amorphous Ag40Ge32Te28 by ML-r2SCAN with HSE06's shift (remark: a learned potential made the glass; this method failed a lab check) => estimated Tauc gap 0.48 eV
AsSbTeSe glass (atomic ratio As:Sb:Te:Se = 11:22:57:10) by ML-r2SCAN with HSE06's shift (remark: a learned potential made the glass; this method failed a lab check) => estimated Tauc gap 0.64 eV
GeSbTeSe glass (atomic ratio Ge:Sb:Te:Se = 42:9:14:35) by ML-r2SCAN with HSE06's shift (remark: a learned potential made the glass; this method failed a lab check) => estimated Tauc gap 0.63 eV
Hf26.1Bi4.9Al3.8O65.2 glass by ML-r2SCAN with HSE06's shift (remark: a learned potential made the glass; this method failed a lab check) => estimated Tauc gap 4.44 eV
P17.4Ti9.4Te3.7O69.6 glass by ML-r2SCAN with HSE06's shift (remark: a learned potential made the glass; this method failed a lab check) => estimated Tauc gap 3.96 eV
amorphous Ta14Sn9S77 by ML-r2SCAN with HSE06's shift (remark: a learned potential made the glass; this method failed a lab check) => estimated Tauc gap 1.70 eV
amorphous As39Bi15Se46 by ML-r2SCAN with HSE06's shift (remark: a learned potential made the glass; this method failed a lab check) => estimated Tauc gap 1.23 eV
Hf18.7Ta12.5O68.8 glass by ML-r2SCAN with HSE06's shift (remark: a learned potential made the glass; this method failed a lab check) => estimated Tauc gap 4.88 eV
SiAsTeSe glass (atomic ratio Si:As:Te:Se = 34:17:14:35) by ML-r2SCAN with HSE06's shift (remark: a learned potential made the glass; this method failed a lab check) => estimated Tauc gap 1.70 eV
non-crystalline 75.3SiO₂·17.6B₂O₃·7.1BaO by ML-r2SCAN with HSE06's shift (remark: a learned potential made the glass; this method failed a lab check) => estimated Tauc gap 7.29 eV
amorphous Zr50La24Al15Si11 oxide by ML-r2SCAN with HSE06's shift (remark: a learned potential made the glass; this method failed a lab check) => estimated Tauc gap 5.39 eV
Si21.8B6.4Ca5.6Zn3.8O62.5 glass by ML-r2SCAN with HSE06's shift (remark: a learned potential made the glass; this method failed a lab check) => estimated Tauc gap 6.03 eV
La15.7Al15.7Zr9.9O42.9N15.9 glass by ML-r2SCAN with HSE06's shift (remark: a learned potential made the glass; this method failed a lab check) => estimated Tauc gap 3.75 eV
GaSbSe glass (atomic ratio Ga:Sb:Se = 16:29:55) by ML-r2SCAN with HSE06's shift (remark: a learned potential made the glass; this method failed a lab check) => estimated Tauc gap 1.23 eV
InO glass (atomic ratio In:O = 9:91) by ML-r2SCAN with HSE06's shift (remark: a learned potential made the glass; this method failed a lab check) => estimated Tauc gap 4.03 eV
amorphous Sr76Al24 oxynitride with 63% N by ML-r2SCAN with HSE06's shift (remark: a learned potential made the glass; this method failed a lab check) => estimated Tauc gap 2.43 eV
GeAsTe glass (atomic ratio Ge:As:Te = 41:31:28) by ML-r2SCAN with HSE06's shift (remark: a learned potential made the glass; this method failed a lab check) => estimated Tauc gap 0.40 eV
Si22.6B12.9Ba8.9O20N35.6 glass by ML-r2SCAN with HSE06's shift (remark: a learned potential made the glass; this method failed a lab check) => estimated Tauc gap 4.38 eV
Ti22.7Te10.7O66.7 glass by ML-r2SCAN with HSE06's shift (remark: a learned potential made the glass; this method failed a lab check) => estimated Tauc gap 3.68 eV
amorphous Si73B23Mg4 oxide by ML-r2SCAN with HSE06's shift (remark: a learned potential made the glass; this method failed a lab check) => estimated Tauc gap 7.84 eV
Zr30.4Y2.4Hf1O66.3 glass by ML-r2SCAN with HSE06's shift (remark: a learned potential made the glass; this method failed a lab check) => estimated Tauc gap 5.09 eV
amorphous Hf46Co28Te26 oxide by ML-r2SCAN with HSE06's shift (remark: a learned potential made the glass; this method failed a lab check) => estimated Tauc gap 4.02 eV
Si23.8Ti13.4O39.6N23.2 glass by ML-r2SCAN with HSE06's shift (remark: a learned potential made the glass; this method failed a lab check) => estimated Tauc gap 3.51 eV
amorphous Mo92Sr8 oxynitride with 46% N by ML-r2SCAN with HSE06's shift (remark: a learned potential made the glass; this method failed a lab check) => estimated Tauc gap 2.92 eV
Zr16Si10Hf7.3O66.7 glass by ML-r2SCAN with HSE06's shift (remark: a learned potential made the glass; this method failed a lab check) => estimated Tauc gap 5.41 eV
amorphous Si52Zn30Ba18 oxide by ML-r2SCAN with HSE06's shift (remark: a learned potential made the glass; this method failed a lab check) => estimated Tauc gap 4.72 eV
amorphous Pb57Nb25Hf18 oxide by ML-r2SCAN with HSE06's shift (remark: a learned potential made the glass; this method failed a lab check) => estimated Tauc gap 3.37 eV
Hf16Nb8.3Ti7.7O68.1 glass by ML-r2SCAN with HSE06's shift (remark: a learned potential made the glass; this method failed a lab check) => estimated Tauc gap 4.23 eV
amorphous Ag13Sb56Te31 by ML-r2SCAN with HSE06's shift (remark: a learned potential made the glass; this method failed a lab check) => estimated Tauc gap 0.27 eV
Si35.6O50.9N13.5 glass by ML-r2SCAN with HSE06's shift (remark: a learned potential made the glass; this method failed a lab check) => estimated Tauc gap 5.76 eV
TaMgSe glass (atomic ratio Ta:Mg:Se = 19:18:63) by ML-r2SCAN with HSE06's shift (remark: a learned potential made the glass; this method failed a lab check) => estimated Tauc gap 2.13 eV
BiAsSe glass (atomic ratio Bi:As:Se = 20:34:46) by ML-r2SCAN with HSE06's shift (remark: a learned potential made the glass; this method failed a lab check) => estimated Tauc gap 1.21 eV